Ru9Al3N2 [P-3m1] by ML-r²SCAN -> modulus of elasticity 359 GPa